Machine-learning estimates, not calculations

## α-Al2O3, nearest-neighbor pair of an extra, interstitial nitrogen atom and silicon on the aluminum site
ML-estimated HSE06 results
remark: shallow levels aren't counted
location of ε(+3/+2) above the valence band edge: 1.04 eV

## m-HfO2, W substituting for Hf paired with an extra Mn atom between lattice sites at nearest-neighbour distance
ML-estimated HSE06 results
remark: shallow levels aren't counted
ε(+2/+1) − E_V: 3.02 eV

## 4H-SiC, nearest-neighbor pair of substitutional fluorine on the carbon sublattice and aluminum replacing a silicon atom
ML-estimated HSE06 results
remark: shallow levels aren't counted
+2/0 level, VBM-referenced: 1.56 eV

## monoclinic ZrO2, Si occupying one Zr site with Cu occupying one Zr site as its nearest neighbour
ML-estimated HSE06 results
remark: shallow levels aren't counted
transition level above valence band (+1/0): 0.67 eV

## wurtzite GaN, complex of cadmium substituting for gallium and copper substituting for gallium
ML-estimated HSE06 results
remark: shallow levels aren't counted
-1/-2 level, VBM-referenced: 1.17 eV

## HfZrO4 (Pc), Ti on Zr's site next to Y on Zr's site, an ordered alloy
estimated HSE06 results
remark: shallow levels aren't counted
transition level above valence band (-2/-3): 5.32 eV

## α-quartz SiO2 (P3221), single O interstitial and C at an interstitial site on neighbouring sites
ML-HSE06 results
remark: shallow levels aren't counted
location of ε(+2/+1) above the valence band edge: 0.6 eV

## monoclinic gallia, substitutional Si on the Ga site complexed with the vanadium interstitial
estimated hybrid DFT (HSE06) results
remark: shallow levels aren't counted
(2+/+) thermodynamic transition level above the valence band edge: 3.57 eV

## bixbyite In2O3, K_In-F_i pair
surrogate HSE06 results
remark: shallow levels aren't counted
-1/-2 level, VBM-referenced: 1.3 eV

## β-Si3N4, complex of C on the Si site and Ca in place of one Si atom
ML-predicted HSE06 results
remark: shallow levels aren't counted
+1/0 charge-state transition energy above the VBM: 0.64 eV

## diamond, F on C's site next to S on C's site
ML-HSE06 results
remark: shallow levels aren't counted
+2/+1 charge-state transition energy above the VBM: 0.1 eV